Properties predicted by machine learning for real and hypothetical materials

Calculations on the (100) surface of Ca2NiMoO6 [I4/m] (from the bulk band edges) with ML-r²SCAN+U yield an ionization potential of 6.5 eV.
With ML-r²SCAN+rVV10, we obtain for tetragonal MoO<sub>2</sub>(001) on CrB(010), fit 2 (remark: this method failed a lab check) a work of separation of 4.0 J/m².
Calculations on a-Ga-In-Nb-O (cation ratio Ga:In:Nb = 35:32:33) with ML-r²SCAN+rVV10 (remark: a learned potential made the glass) yield a Young's modulus of 94 GPa.
Calculations on Co<sub>2</sub>HfIn [Fm-3m] with ML-r2SCAN meta-GGA yield a plasma frequency of 3.8 eV.